Crystal & Symmetry & Functional & E$_{form}$ [eV atom⁻¹] \\
\hline
copper tungsten fluoride (CuWF$_8$) & Pnma & ML-r²SCAN+rVV10 & -2.54 \\
cesium rubidium oxide (Cs$_4$Rb$_4$O$_7$) & P$\bar{3}$m1 & ML-optB86b-vdW & -1.14 \\